Estimated by a model fitted to DFT

Task: estimate the ML-predicted DFT-HSE06 result for Se on N's site next to Zr on Si's site in beta-Si3N4 [P63/m].
Answer: pairing energy for Se_N[+1] + Zr_Si[0] → (Se_N–Zr_Si)[+1] (energy released on pairing) 0.04 eV

Q: What does ML-DFT-HSE06 give for a pair made of a Cl dopant on an As site and an As monovacancy (ClAs–VAs) in GaAs?
A: The pairing energy for Cl_As[+1] + V_As[-1] → (Cl_As–V_As)[0] (energy released on pairing) is 0.97 eV.

Task: estimate the ML-DFT-HSE06 result for a pair made of Co in an interstitial position and H in an interstitial position (Co_i–H_i) in AlN.
Answer: pairing energy for Co_i[+2] + H_i[+1] → (Co_i–H_i)[+3] (energy released on pairing) -1.02 eV

Q: What does ML-predicted DFT-HSE06 give for Y on Ga's site next to interstitial F in beta-Ga2O3 [C2/m]?
A: The pairing energy for neutral pair from neutral constituents (energy released on pairing) is 0.62 eV.